Q: What does ML-r²SCAN+rVV10 shifted to the HSE06 gap give for LiPaSb₂Se₇ (P1̄)?
A: The zero-frequency electronic refractive index is 3.14.

Task: estimate the ML-r²SCAN+rVV10 shifted to the HSE06 gap result for Sn₂GeO₄ (P2₁/c).
Answer: zero-frequency electronic refractive index 2.17

Task: estimate the ML-r²SCAN+U+rVV10 shifted to the HSE06 gap result for AlOCl (Pmmn).
Answer: zero-frequency electronic refractive index 1.73

Task: estimate the ML-r²SCAN+rVV10 shifted to the HSE06 gap result for RbLi₂InBr₆ (R3̄).
Answer: zero-frequency electronic refractive index 1.76

Q: What does ML-r²SCAN+U+rVV10 shifted to the HSE06 gap give for RbPbVBr₆ (P312)?
A: The zero-frequency electronic refractive index is 1.92.

Q: What does ML-r²SCAN shifted to the HSE06 gap give for La2AlWN5 (P4/nmm)?
A: The zero-frequency electronic refractive index is 2.72.

Q: What does ML-r²SCAN+U shifted to the HSE06 gap give for PtRhSbO₆ (C2/c)?
A: The zero-frequency electronic refractive index is 2.67.

Q: What does ML-r²SCAN shifted to the HSE06 gap give for Tl₃AuS₂ (Ibam)?
A: The zero-frequency electronic refractive index is 3.11.

Q: What does ML-r²SCAN shifted to the HSE06 gap give for ZrSnF₆ (Fm3̄m)?
A: The zero-frequency electronic refractive index is 1.507.

Q: What does ML-r²SCAN shifted to the HSE06 gap give for Rb4H4SeS (I41/acd)?
A: The zero-frequency electronic refractive index is 1.72.

Q: What does ML-r²SCAN+rVV10 shifted to the HSE06 gap give for TiMoH₈C₂N₁₀ (R3)?
A: The zero-frequency electronic refractive index is 2.11.

Task: estimate the ML-r²SCAN+U shifted to the HSE06 gap result for KFeGaF6 (C2/c).
Answer: zero-frequency electronic refractive index 1.423

Q: What does ML-r²SCAN shifted to the HSE06 gap give for Rb₂ReF₆ (P3̄m1)?
A: The zero-frequency electronic refractive index is 1.540.

Task: estimate the ML-r²SCAN+rVV10 shifted to the HSE06 gap result for Ba₄As₂O (P2₁/m).
Answer: zero-frequency electronic refractive index 2.75

Q: What does ML-r²SCAN+U shifted to the HSE06 gap give for CoSnBiO₄ (P4₁22)?
A: The zero-frequency electronic refractive index is 2.27.

Task: estimate the ML-r²SCAN shifted to the HSE06 gap result for CsBiCu₂F₈ (I422).
Answer: zero-frequency electronic refractive index 1.580

Task: estimate the ML-r²SCAN shifted to the HSE06 gap result for ordered Cs₀.₅Rb₀.₅BrF₄ (I4̄).
Answer: zero-frequency electronic refractive index 1.61

Q: What does ML-r²SCAN shifted to the HSE06 gap give for Gd7LuMo12O48 (Cm)?
A: The zero-frequency electronic refractive index is 1.89.

Task: estimate the ML-r²SCAN shifted to the HSE06 gap result for Rb₂KAl₃F₁₂ (R3̄m).
Answer: zero-frequency electronic refractive index 1.383

Q: What does ML-r²SCAN+rVV10 shifted to the HSE06 gap give for BaSrAgBi (F4̄3m)?
A: The zero-frequency electronic refractive index is 5.20.

Task: estimate the ML-r²SCAN shifted to the HSE06 gap result for Ba3Sr3Ga4Mo2O18 (P-1).
Answer: zero-frequency electronic refractive index 1.93

Task: estimate the ML-r²SCAN+rVV10 shifted to the HSE06 gap result for Te₈H₁₂I₂O₄ (P2₁/c).
Answer: zero-frequency electronic refractive index 2.84

Task: estimate the ML-r²SCAN+rVV10 shifted to the HSE06 gap result for MoN₂H₂ (P6₃/mmc).
Answer: zero-frequency electronic refractive index 2.69

Q: What does ML-r²SCAN+rVV10 shifted to the HSE06 gap give for ordered Ba₄Hf₀.₂₅Zr₀.₇₅As₄ (P4₂/nmc)?
A: The zero-frequency electronic refractive index is 2.88.

Q: What does ML-r²SCAN shifted to the HSE06 gap give for Ba6(BP4O16)(PO4) (I-4c2)?
A: The zero-frequency electronic refractive index is 1.64.

Task: estimate the ML-r²SCAN shifted to the HSE06 gap result for SBaO₃ (R3̄).
Answer: zero-frequency electronic refractive index 1.74

Task: estimate the ML-r²SCAN+rVV10 shifted to the HSE06 gap result for C₂₀H₂₂F₆Te₂Sb (P1̄).
Answer: zero-frequency electronic refractive index 1.98

Task: estimate the ML-r²SCAN+rVV10 shifted to the HSE06 gap result for C₂₁H₁₄FClAs₂ (P1̄).
Answer: zero-frequency electronic refractive index 1.92

Task: estimate the ML-r²SCAN+U shifted to the HSE06 gap result for In4O3F9 (C2).
Answer: zero-frequency electronic refractive index 1.64

Task: estimate the ML-r²SCAN shifted to the HSE06 gap result for RbGd₃Np₂S₂O₁₈ (R3̄).
Answer: zero-frequency electronic refractive index 1.82

Task: estimate the ML-r²SCAN+rVV10 shifted to the HSE06 gap result for Rb2Ag2ZrTeS3 (P1).
Answer: zero-frequency electronic refractive index 2.27

Task: estimate the ML-r²SCAN+U shifted to the HSE06 gap result for PbCeW₂O₈ (I4̄).
Answer: zero-frequency electronic refractive index 2.14